README: all listed values are machine-learned estimates of what the stated method would give and should not be cited as calculations or measurements. Some random noise has been added.

Turning to the Au(111)/X2 oxyorthosilicate-type Y2SiO5(-111) boundary decorated with an amount of N equivalent to 0.27 ML (remark: not checked against measurements), the ML-predicted r2SCAN film-substrate work of separation (including relaxation, with the impurity remaining on the surface where it is more stable) amounts to about 0.03 J/m2.
Based on ML-predicted r2SCAN, the relaxed adhesion energy (work per area to split the interface, minimized over which surface keeps the impurity) for a layer of Ag(111) on a substrate of rhombohedral perovskite-type LaAlO3(10-14) with Cr at a dose of 4.9e14 cm^-2 sandwiched between them (remark: not checked against measurements) is estimated at 1.01 J/m2.
[ML-predicted r2SCAN] The work of separation (relaxed, with the impurity staying on whichever surface gives the lower energy) for W5Si3-type Mo5Si3(101) covered first with 3/4 ML of C and then with NiAl(110) (remark: not checked against measurements) is about 2.1 J/m2.
ML-predicted r2SCAN separation energy per unit area (after relaxation, impurity kept on the side that minimizes the energy) for the Co(0001)-on-monoclinic tungsten trioxide-type WO3(001) interface carrying 2.8 atoms of O per square nanometre (remark: not checked against measurements): about 1.0 J/m².
We consider the Au(111)/Mo-ended A15-type Mo3Si(001) stack with 7.0 S atoms per square nanometre between the layers (remark: this method has passed no lab check, and failed one on pairs that react), for which the ML-predicted r2SCAN+rVV10 relaxed separation work is 0.7 J/m2.
